Machine-learning estimates, not calculations

With ML-r2SCAN+rVV10, we obtain for body-centered tetragonal indium(101) grown on rhombohedral strontium cyanamide (11-20) (remark: this method failed a lab check: work of separation) a work of separation of 0.55 J/m². With ML-r2SCAN+rVV10, we obtain for orthorhombic Ru<sub>2</sub>Si(001) grown on trigonal magnesium iodide (0001) (remark: this method failed a lab check: work of separation) a work of separation of 0.35 J/m². Calculations on cubic barium fluoride (110) grown on cubic cesium bromide (110) with ML-r2SCAN+rVV10 yield a work of separation of 0.58 J/m². With ML-r2SCAN+rVV10, we obtain for tetragonal tantalum phosphide (103) grown on fluorite-type nickel disilicide (110) a work of separation of 1.77 J/m². With ML-r2SCAN+rVV10, we obtain for cubic copper tantalum sulfide (110) grown on cubic dysprosium oxide (110) a work of separation of 1.04 J/m². Calculations on I4/mcm Mo2B(001) on I-42d CaGeN2(001) with ML-r2SCAN+rVV10 (remark: this method failed a lab check: work of separation) yield a work of separation of 3.59 J/m². Calculations on orthorhombic YGe(111) grown on tetragonal PdHg(110) with ML-r2SCAN+rVV10 yield a work of separation of 1.94 J/m². Calculations on F-43m TiPtGe(100) on Pbcm CaNb2O4(100) with ML-r2SCAN+rVV10 yield a work of separation of 1.72 J/m². With ML-r2SCAN+rVV10, we obtain for cubic titanium carbide (100) grown on cubic YMg(100) a work of separation of 2.26 J/m². With ML-r2SCAN+rVV10, we obtain for Im-3m V(110) on P21/m NbSe3(001) a work of separation of 3.41 J/m². With ML-r2SCAN+rVV10, we obtain for a film of cadmium(0001) on yttrium phosphate (100) (remark: this method failed a lab check: a work of adhesion's change between two substrates) a work of separation of 0.44 J/m². Calculations on hexagonal Zr<sub>5</sub>Si<sub>3</sub>(10-10) grown on orthorhombic calcium titanate (100) with ML-r2SCAN+rVV10 (remark: this method failed a lab check: work of separation) yield a work of separation of 2.44 J/m². Calculations on orthorhombic AlO<sub>2</sub>H(100) grown on monoclinic zirconia(110) with ML-r2SCAN+rVV10 yield a work of separation of 1.03 J/m². Calculations on L10 platinum manganese (110) grown on B2 TiRe(110) with ML-r2SCAN+rVV10 yield a work of separation of 4.54 J/m². Calculations on half-Heusler LiAlGe(110) grown on orthorhombic indium oxyfluoride (101) with ML-r2SCAN+rVV10 yield a work of separation of 2.03 J/m². Calculations on P42/mmc PtS(100) on R-3m RbHoS2(0001) with ML-r2SCAN+rVV10 yield a work of separation of 0.74 J/m². Calculations on P4/nmm LaCuOS(101) on 6H SiC(10-10) with ML-r2SCAN+rVV10 yield a work of separation of 1.75 J/m². Calculations on C2/m Ni3Sn4(001) on Fddd TiGe2(111) with ML-r2SCAN+rVV10 yield a work of separation of 1.69 J/m². Calculations on Pm-3m TbZn(100) on Pm-3m YPt3(100) with ML-r2SCAN+rVV10 yield a work of separation of 4.41 J/m². Calculations on orthorhombic Ir<sub>3</sub>Si<sub>4</sub>(100) grown on trigonal dititanium oxide (01-11) with ML-r2SCAN+rVV10 yield a work of separation of 3.43 J/m². Calculations on hexagonal aluminum nitride (0001)A grown on hexagonal Ba<sub>4</sub>Ta<sub>2</sub>O<sub>9</sub>(0001) with ML-r2SCAN+rVV10 yield a work of separation of 1.5 J/m². With ML-r2SCAN+rVV10, we obtain for rhombohedral nickel subsulfide (10-11) grown on orthorhombic scandium monogermanide (001) a work of separation of 1.63 J/m². Calculations on cubic yttrium hexaboride (110) grown on tetragonal Sr<sub>2</sub>Nb<sub>5</sub>O<sub>9</sub>(001) with ML-r2SCAN+rVV10 yield a work of separation of 1.67 J/m². With ML-r2SCAN+rVV10, we obtain for Fm-3m Al(110) on P43212 Cu2S(101) (remark: this method failed a lab check: work of separation) a work of separation of 1.43 J/m². Calculations on α-Pt<sub>2</sub>Si(101) grown on hexagonal tantalum disilicide (0001) with ML-r2SCAN+rVV10 yield a work of separation of 3.49 J/m². With ML-r2SCAN+rVV10, we obtain for fcc copper(110) grown on γ′-Cu<sub>3</sub>Al(100) a work of separation of 2.98 J/m². Calculations on fcc aluminum(100) grown on tetragonal gold(I) iodide (001) with ML-r2SCAN+rVV10 (remark: this method failed a lab check: work of separation) yield a work of separation of 0.3 J/m². Calculations on hexagonal niobium diselenide (0001) grown on rhombohedral Sr<sub>3</sub>P<sub>2</sub>O<sub>8</sub>(0001) with ML-r2SCAN+rVV10 (remark: this method failed a lab check: work of separation) yield a work of separation of 0.37 J/m². With ML-r2SCAN+rVV10, we obtain for cubic Ba<sub>3</sub>SnO(110) grown on C15 NdPt<sub>2</sub>(110) a work of separation of 1.78 J/m². With ML-r2SCAN+rVV10, we obtain for P42/mnm ZnSb2O6(100) on Pa-3 MgSe2(100) a work of separation of 1.26 J/m². With ML-r2SCAN+rVV10, we obtain for Pnma Cr3C2(100) on P63/mmc TaS2(0001) a work of separation of 2.54 J/m². Calculations on ZrSi2-type hafnium digermanide (010) grown on trigonal hafnium disulfide (0001) with ML-r2SCAN+rVV10 (remark: this method failed a lab check: work of separation) yield a work of separation of 0.98 J/m².